compound, space group, theory, electronic density of states at the Fermi level N(EF) [per eV per atom]
AlPt3Ti12, #123, ML-DFT (r2SCAN), 0.81
FGd2N, #141, ML-DFT (r2SCAN), 0.344
IrPdRuSc, #216, ML-DFT (r2SCAN), 0.80
GaNb4Rh5, P2/c, ML-DFT (r2SCAN), 0.67
Ga8P3Pt, #69, ML-DFT (r2SCAN), 0.227
AlBi3Ta6Ti2, #2, ML-DFT (r2SCAN), 0.66
Ba2GaTe5Tl, #36, ML-r2SCAN+rVV10, 0.171
CdSb3Se12V5, #221, ML-DFT (r2SCAN), 0.333
C2Ca2Mn, #62, ML-DFT (r2SCAN), 0.317
Pb2ScOsO6, Ima2, ML-DFT (r2SCAN), 0.161
Rh2W, #63, ML-DFT (r2SCAN), 0.73
TaVS4, C2/m, ML-r2SCAN+rVV10, 0.199
Bi2NdO6, #162, ML-DFT (r2SCAN), 0.313
AuMn2V, #123, ML-DFT (r2SCAN), 0.400
La4PtGa, C2/c, ML-DFT (r2SCAN), 0.88
Cr2CuN3, #166, ML-DFT (r2SCAN), 0.313